Read every value below as a machine-learned estimate of what the stated method would give, not as a calculation or measurement. Some random noise has been added.

For the relaxed interfacial work of separation for the Ir(001)/Pd2Si(0001) (Fe2P structure) junction incorporating 0.40 ML of P (remark: this method has passed no lab check, and failed one on pairs that react), the ML-predicted r2SCAN+rVV10 value is about 2.3 J/m2.
The ML-predicted r2SCAN+rVV10 functional places the work of separation for the Pb(111)/B-ended aluminium diboride-type TaB2(0001) stack with N impurities at 9.4e14 cm⁻² between the layers (remark: this method has passed no lab check, and failed one on pairs that react) at 0.58 J/m².
The ML-predicted r2SCAN+rVV10 functional places the relaxed film-substrate work of separation for Bi(0001) on C49-type HfSi2(111) with F at a dose of 1.4e15 cm^-2 trapped beneath the film (remark: this method has passed no lab check, and failed one on pairs that react) at about 0.5 J/m2.
In ML-predicted HSE06, the complex binding energy (sum of the two neutral formation energies minus that of the neutral pair) associated with substitutional As on the O site with N at an interstitial site as its nearest neighbour in litharge-type SnO is about 0.82 eV.
For the F interstitial at the interface that Si(110) forms with Sc3RuC4 (relaxed from COD 4302610) (remark: an idealized interface), ML-predicted r2SCAN gives the interface segregation energy (referenced to the dopant inside the semiconductor, negative if the best interface site attracts it) as -3.0 eV.
For the CuAu(101)/SnO2(101) (rutile structure) boundary decorated with an amount of Zr equivalent to 0.80 ML (remark: this method failed a lab check: a work of adhesion's change between two substrates), the ML-predicted r2SCAN+rVV10 interfacial work of separation is 3.1 J/m2.
We report the ML-predicted r2SCAN relaxed work of adhesion for a film of Au(001) on CuAl2-type Ta2B(101) with 3.1 Al atoms per square nanometre at the interface (remark: not checked against measurements) as 3.08 J/m².
For a dopant-vacancy complex of composition Ge2Be2V in Si (Fd-3m), the ML-predicted HSE06 overall cluster binding energy (all species neutral, positive when more stable than the fully separated parts) is about 3.81 eV.
In the case of a single GeIn2V defect in silicon, the full dissociation energy (cost of separating the cluster into a vacancy and individual dopants, all neutral) from ML-predicted HSE06 is 3.9 eV.
We consider the Pt3Sn(111)/CaF2(111) (fluorite structure) stack with N at 2.2 atoms per nm² between the layers (remark: this method failed a lab check: a work of adhesion's change between two substrates), for which the ML-predicted r2SCAN+rVV10 relaxed separation work (lower of the values for leaving the impurity on the film or on the substrate) is about 0.53 J/m².
